Ba₂N₂Te (C2/c), Nᵢ by ML-r2SCAN with HSE06 band edges (remark: further charges may be stable) -> (+/0) donor level above the valence band 0.5 eV
post-aragonite barium carbonate, N_O by ML-hybrid DFT (HSE06) (remark: further charges may be stable) -> (+/0) donor level above the valence band 0.6 eV
SrMgSbF (P4/nmm), F vacancy by ML-hybrid DFT (HSE06) (remark: further charges may be stable) -> (+/0) donor level above the valence band 1.4 eV
lutetium orthoniobate (I4₁/a), W_Nb by ML-r2SCAN with HSE06 band edges (remark: further charges may be stable) -> (+/0) donor level above the valence band 4.0 eV
α-hafnium tungstate, Hᵢ by ML-DD-RSH-CAM (remark: further charges may be stable) -> (+/0) donor level above the valence band 5.1 eV
W₂PoO₈ (Fd3̄m), Wᵢ by ML-DD-RSH-CAM (remark: further charges may be stable) -> (+/0) donor level above the valence band 4.4 eV
beta-strontium imide, La_Sr by ML-hybrid DFT (HSE06) (remark: further charges may be stable) -> (+/0) donor level above the valence band 3.2 eV
CdBe2Se3 (Fdd2), Er on Cd's site by ML-hybrid DFT (HSE06) (remark: further charges may be stable; 4f levels left out) -> (+/0) donor level above the valence band 2.9 eV
W2O4(P2O7) (Pnma), O vacancy by ML-DD-RSH-CAM (remark: further charges may be stable) -> (+/0) donor level above the valence band 4.8 eV
NiAl₂S₄ (Imma), V_S by ML-DD-RSH-CAM (remark: further charges may be stable) -> (+/0) donor level above the valence band 1.5 eV
hexagonal tripotassium antimonide, Ba_K by ML-hybrid DFT (HSE06) (remark: further charges may be stable) -> (+/0) donor level above the valence band 0.9 eV
InGa₃Fe₄N₈ (Pmmm), Nᵢ by ML-hybrid DFT (HSE06) (remark: further charges may be stable) -> (+/0) donor level above the valence band 0.9 eV
orthorhombic AGS, Agᵢ by ML-hybrid DFT (HSE06) (remark: further charges may be stable) -> (+/0) donor level above the valence band 2.4 eV
Mg5P8 (C2/m), P on Mg's site by ML-r2SCAN with HSE06 band edges (remark: further charges may be stable) -> (+/0) donor level above the valence band 1.2 eV
Ta2Se9 (C2), interstitial H by ML-r2SCAN+rVV10 with HSE06 band edges (remark: further charges may be stable) -> (+/0) donor level above the valence band 0.4 eV
BaGe2O5 (C2/m), Mn on Ge's site by ML-r2SCAN with HSE06 band edges (remark: further charges may be stable) -> (+/0) donor level above the valence band 1.3 eV